Rough figures, taken from calculations and perturbed at random.

The approximate PBE0 value of the transition level above valence band (+2/+1) for a sulfur–sulfur defect pair (S_N–S_N) in wurtzite aluminum nitride (P63mc, No. 186) is 5.90 eV.
The transition level above valence band (+2/0) that approximate PBE0 assigns to a strontium–nitrogen defect pair (Sr_Zr–N_O) in monoclinic zirconium oxide (P21/c, No. 14) (remark: N_O–Sr_Zr(0) has rearranged away from the named sites; the host may rearrange around N_O–Sr_Zr(0)) is about 2.1 eV.
At the approximate r²SCAN level, the transition level above valence band (+1/0) for a silicon–magnesium defect pair (Si_In–Mg_In) in bixbyite indium sesquioxide is 0.2 eV.
Result for an aluminum–aluminum defect pair (Al_La–Al_La) in hexagonal lanthanum(III) oxide, approximate PBE0 level, transition level above valence band (+1/0): 0.78 eV.
For the transition level above valence band (+6/+4) for a tantalum–nitrogen defect pair (Ta_Hf–N_O) in HZO (Pc, No. 7, an ordered alloy) (remark: the host may rearrange around N_O–Ta_Hf(+6); N_O–Ta_Hf(+6) may not be converged), the approximate PBE0 value is about 1.64 eV.
Approximate HSE predicts the transition level above valence band (-1/-2) for a fluorine–calcium defect pair (F_O–Ca_Y) in C-type yttrium(III) oxide (remark: a level of Ca_Y–F_O(-1) may be missing) to be 5.38 eV.
Turning to Si on As's site next to Si on As's site in zinc-blende GaAs (F-43m), the approximate HSE transition level above valence band (-1/-2) amounts to 0.55 eV.
We consider a vacancy–silicon defect pair (V_Hf–Si_Hf) in hafnium orthosilicate (I41/amd, No. 141), for which the approximate r²SCAN transition level above valence band (-1/-2) is about 0.40 eV.
As for a lithium–lithium defect pair (Li_i–Li_Ga) in β-gallia (remark: the host may rearrange around Li_Ga–Li_i(+2)), the transition level above valence band (+2/+1) with approximate HSE comes out at 0.56 eV.
The approximate HSE functional places the transition level above valence band (+2/+1) for strontium substituting for hafnium in HZO (Pc, No. 7, an ordered alloy) (remark: the host may rearrange around Sr_Hf(+2); the host may rearrange around Sr_Hf(+1)) at 1.17 eV.
Checked the approximate PBE0 transition level above valence band (+1/0) for a titanium–silicon defect pair (Ti_Al–Si_Al) in alpha-aluminium oxide (R-3c, No. 167) and got about 6.15 eV.
The approximate HSE prediction for the transition level above valence band (+1/0) of an indium–beryllium defect pair (In_Ga–Be_Ga) in monoclinic gallia is 0.4 eV.
For germanium substituting for yttrium in bixbyite yttrium(III) oxide (remark: some electrons of Ge_Y(-2) may be the host's own; some electrons of Ge_Y(-3) may be the host's own), we find the approximate PBE0 transition level above valence band (-2/-3) to be about 5.61 eV.
In the case of Hf on In's site next to interstitial O in bixbyite In2O3 (Ia-3), the transition level above valence band (+2/+1) from approximate PBE0 is 0.5 eV.
For the transition level above valence band (+1/-1) of a phosphorus–germanium defect pair (P_Si–Ge_Si) in alpha-quartz silicon dioxide (P3221, No. 154) (remark: the host may rearrange around Ge_Si–P_Si(-1)), approximate PBE0 yields 5.3 eV.
For a system consisting of a fluorine–manganese defect pair (F_i–Mn_Ga) in α-gallium(III) nitride (remark: Mn_Ga–F_i can rearrange into a lower defect), the approximate HSE transition level above valence band (0/-1) is 1.13 eV.
